Surrogate-model predictions

According to surrogate HSE06 hybrid DFT, an interstitial Li atom paired with an interstitial Li atom in monoclinic HfO2 in P2_1/c, #14 (remark: shallow levels aren't counted) has an E_CBM - E(2+/0) of 0.7 eV.